BiMgVO5 (Pna21) by ML-r²SCAN → average electron effective mass 4.1 m_0
MgTlGaO4 (Imma) by ML-r²SCAN → K_0 154 GPa
cubic TlBr(110)/cubic ZrO2(111) heterostructure by ML-r²SCAN+rVV10 with HSE06 band edges → valence band offset E_v(TlBr) − E_v(ZrO2) 1.60 eV
Hf-doped Ag at 400 K by ML-r²SCAN → intergranular segregation free energy -0.13 eV
Pm-3m NdHg(110) on R-3m RbLuSe2(10-14) by ML-r²SCAN+rVV10 with HSE06 band edges (remark: this method failed a lab check; 4f levels left out) → E_c − E_F at the interface 0.43 eV
Fe3O3(PO4) (R3m), Zn on Fe's site by ML-r²SCAN with HSE06 band edges (remark: further charges may be stable) → (+1/0) charge transition level above the VBM 0.73 eV
Ni(001) in contact with B-ended ScB2(11−21) by ML-r²SCAN+rVV10 (remark: this method failed a lab check) → work of interfacial separation per unit area 4.89 J/m²
interface between SrVO3 and InAlP2(110) by ML-r²SCAN → interfacial energy γ -1.42 J/m²
glassy Se57Te19Sb16S8 by ML-r²SCAN (remark: a learned potential made the glass) → total dielectric constant (electronic + ionic) 21.6
LiSb(PO4)2 (C2/m) by ML-r²SCAN+U+rVV10 → shear modulus of elasticity 44.7 GPa
Ti3TaN (12-1) surface (Pm) by ML-r²SCAN → work function φ 3.98 eV
TiCuSi (Pnma), (201) surface by ML-r²SCAN → work function φ 4.27 eV
Mn3RuGaSb5 (11-20) surface (P3m1) by ML-r²SCAN+rVV10 → work function φ 4.53 eV
Ti(OH)Br (Pbam) by ML-r²SCAN+rVV10 → estimated band gap 1.46 eV
Zr3Rh2In3 (P-62m), neutral vacancy on the Zr sublattice, Zr-rich by ML-r²SCAN → formation energy 2.66 eV
W(110) in contact with baddeleyite-structured ZrO2(−111) by ML-r²SCAN+rVV10 with HSE06 band edges → E_c − E_F at the interface 1.48 eV